Machine-learning estimates for possibly hypothetical materials (not first-principles results)

Q: What does ML-DFT-r2SCAN give for a HfPt gate on SiO2 (remark: a learned potential made the glass; this method failed a lab check)?
A: The effective workfunction Φ_eff is 3.9 eV.

Task: estimate the ML-DFT-r2SCAN result for the (111) surface of YAgSn2 (P4/mmm).
Answer: E_vac − EF 4.0 eV

Q: What does ML-DFT-r2SCAN give for La4SmB2H15 (I-4) (remark: without LO-TO splitting)?
A: The ω_max(Γ) is 1747 cm⁻¹.

Task: estimate the ML-r²SCAN+rVV10 result for I41/a SrWO4(001) on Fm-3m Cu(111) (remark: this method failed a lab check).
Answer: interface separation energy 0.9 J m-2

Task: estimate the ML model of the study of adsorption in HSE06+D4 (starting from r²SCAN's structures) result for the (111) surface plane of Sc4CN3 (Pm-3m, No. 221).
Answer: energy change on oxygen adsorption using the HSE06 hybrid functional with Grimme's D4 dispersion -1.7 eV

Q: What does ML-DFT-r2SCAN give for a-Zr0.38La0.24Ta0.19Sr0.19O1.785 (remark: a learned potential made the glass)?
A: The static dielectric constant is 21.

Task: estimate the ML-r²SCAN+rVV10 result for Ru(0001) on an orthorhombic perovskite-structured LaScO3(010) substrate (remark: this method failed a lab check).
Answer: work of interfacial separation per unit area 1.5 J m-2

Task: estimate the ML-DFT-r2SCAN result for LuCl2 (P63/mmc).
Answer: ε∞ (r2SCAN) 4.9

Task: estimate the ML-r²SCAN with HSE06 band edges result for lithium at the cadmium position (Li_Cd) in ZnCd3O4 (Pmn21, No. 31) (remark: further charges may be stable).
Answer: (+/0) thermodynamic transition level above the valence band edge 0.1 eV

Task: estimate the ML-DFT-r2SCAN result for Au2IrCa5 (Pbam, No. 55).
Answer: free-carrier plasma frequency 2.6 eV

Task: estimate the ML-r²SCAN+rVV10 with HSE06 band edges result for Fm-3m RbF(100) on Fddd Sc2S3(001).
Answer: valence band discontinuity ΔEv (positive if higher in RbF) -4.1 eV

Task: estimate the ML-DFT-r2SCAN result for SnCrS3 (Cm).
Answer: E_f -0.7 eV atom⁻¹

Q: What does ML-r²SCAN with HSE06 band edges give for AuCu/Ge(110) (remark: this method failed a lab check)?
A: The Ec − EF at the interface is 0.6 eV.

Task: estimate the ML-DFT-r2SCAN result for the Ca–Sn antisite pair in Sn5Ca3 (Cmcm, No. 63) (charge: 0).
Answer: site-exchange energy for two neighboring atoms 1.2 eV

Q: What does ML-r²SCAN+rVV10 give for Al(110) on Nb3Al2C(100) (remark: this method failed a lab check)?
A: The interface separation energy is 3.3 J m-2.

Q: What does ML-DFT-r2SCAN give for Al2MgC2 (P-3m1, No. 164) (at 300 K)?
A: The κ_lat without phonon-isotope scattering is 19 W m⁻¹ K⁻¹.

Task: estimate the ML-r²SCAN+rVV10 result for a-Sn0.52Mg0.35In0.13O1.585 (remark: a learned potential made the glass).
Answer: formation energy per atom (E_form) -2.1 eV atom⁻¹

Task: estimate the ML-DFT-r2SCAN result for YGa/Ga2AsSb(001).
Answer: interfacial energy -0.4 J m-2

Task: estimate the ML-DFT-r2SCAN result for Mo3InMgLiO12 (P-1, No. 2).
Answer: electronic dielectric constant 3.4

Task: estimate the ML-DFT-r2SCAN result for Fe4MnGe3 (Cmcm, No. 63).
Answer: bulk modulus B 126 GPa

Q: What does an ML model of the study of adsorption in HSE06 (starting from r²SCAN's structures) give for the (001) surface plane of Bi2La4O (I4/mmm, No. 139)?
A: The E_ads(O) from HSE06 is -1.5 eV.

Q: What does ML-r²SCAN with HSE06's shift give for a-Hf0.41Lu0.34La0.25O1.705 (remark: a learned potential made the glass; this method failed a lab check)?
A: The estimated Eg (Tauc) is 5.4 eV.

Task: estimate the ML-r²SCAN with HSE06 band edges result for selenium at the arsenic position (Se_As) in Ga2CaAs2 (R-3m, No. 166) (in the growth that favours it most) (remark: further charges may be stable).
Answer: midgap formation energy 2.0 eV

Task: estimate the ML-DFT-HSE06 result for Cu2Co2MgGe4Se2S10 (Fmm2, No. 42).
Answer: estimated band gap Eg 1.9 eV

Q: What does ML-r²SCAN with HSE06 band edges give for europium at the carbon position (Eu_C) in H12C8NClO6 (P-1, No. 2) (in the growth that favours it most) (remark: further charges may be stable)?
A: The midgap formation energy is 3.5 eV.

Q: What does ML-DFT-r2SCAN give for Ta7Ti3W2C12 (I-4m2)?
A: The bulk resistivity at room temperature is 38 micro-ohm cm.

Task: estimate the ML-DFT-r2SCAN result for Y3Au2/AlGaSb2(001).
Answer: interfacial energy -0.7 J m-2

Task: estimate the ML-DFT-HSE06 result for magnesium at the copper position (Mg_Cu) in CuBaSeF (P4/nmm, No. 129) (remark: further charges may be stable).
Answer: (+/0) thermodynamic transition level above the valence band edge 2.3 eV

Task: estimate the ML-DFT-r2SCAN result for the (211) surface plane of Pd2CaGe4 (I4/mmm, No. 139).
Answer: energy of fluorine adsorption with the regularized-restored SCAN (r²SCAN) functional -1.6 eV

Task: estimate the ML-r²SCAN+rVV10 result for hexagonal CuAlO2(10-10) on MgAg(110), fit 4 (remark: this method failed a lab check).
Answer: interface separation energy 1.1 J m-2

Q: What does ML-r²SCAN+rVV10 give for amorphous Ni alloy (density 2.957 g/cm³) (remark: a learned potential made the glass)?
A: The elastic modulus is 237 GPa.

Q: What does ML-DFT-r2SCAN give for RhTa4C3 (P63/mmc, No. 194)?
A: The shear elastic modulus is 130 GPa.